Within ML-r2SCAN+rVV10, the LaBiSe (101) surface (No. 129) is found to have a work function of 4.4 eV. Sb vacancy in Lu3Cu3Sb4 (I-43d) was studied in ML-DD-RSH-CAM (remark: further charges may be stable), where its transition level above valence band (0/-1) equals 0.5 eV. La2AuC2 (No. 164) was studied in ML-r2SCAN, quasi-harmonic to first order, where its mean linear thermal expansion at 300 K by r2SCAN equals 11 10⁻⁶/K. CaS (100) with an YbHg (100) overlayer was studied in ML-r2SCAN+rVV10 with HSE06 band edges (remark: this method failed a lab check), where its electron barrier equals 0.3 eV. Within ML-r2SCAN+rVV10, I41/amd MoB(001) on P63/mmc Hf3Al3C5(0001) (remark: this method failed a lab check) is found to have a work of separation of 3.5 J/m². Within ML-r2SCAN+rVV10 with HSE06 band edges, V(110) on Ta2O5(110) (B-type pentoxide structure) is found to have an electron barrier of 0.6 eV. Within ML-HSE06 with spin–orbit coupling, ZnS0.4375Te0.5625/Al0.25Ga0.75As0.6875P0.3125 on ZnS0.5Se0.5(001) (remark: this method failed a lab check) is found to have a hole barrier from the first layer into the second of 0.0 eV. Within ML-DFT-r2SCAN, Mg8RuIn2 (No. 74) is found to have a bulk modulus of 51 GPa. Within ML-r2SCAN+rVV10, a CoSi2 (111) contact to single-layer GaTe is found to have a unrelaxed work of separation of 0.3 J/m². TlRuF6 (No. 36) was studied in ML-DFT-r2SCAN, where its electronic permittivity by r2SCAN equals 3.1. Within ML-r2SCAN with HSE06's shift, a-La0.49Mg0.2Ti0.17Y0.14O1.48 (remark: a learned potential made the glass; this method failed a lab check) is found to have an estimated Tauc gap of 4.7 eV. Within ML-r2SCAN+rVV10, the C16H16ClMnN2O3 (10-2) surface (No. 4) (from the bulk band edges) is found to have an ionization energy of 5.2 eV. Br on Te's site in Bi3SbTe6 (R-3m) (in the growth that favours it most) was studied in ML-r2SCAN+rVV10 with HSE06 band edges (remark: further charges may be stable), where its formation energy with Fermi level in mid gap equals 0.4 eV. Within an ML model of a dielectric-dependent hybrid with spin–orbit coupling, the Ba0.5Pb0.5ZrO3–CaZrO3 heterointerface on a (001) PbHfO3 substrate (remark: this method failed a lab check) is found to have an electron barrier from the first layer into the second of 0.9 eV. Within ML-DFT-r2SCAN, Sc4O2(BiO4)(BiO3) (No. 36) (temperature: 300) is found to have a mean lattice thermal conductivity with one isotope of each element at 300 K by the Boltzmann equation in r2SCAN of 2.5 W/(m K). the B impurity in Ti at T = 600 K was studied in ML-DFT-r2SCAN, where its free energy of segregation to grain boundaries equals -0.4 eV.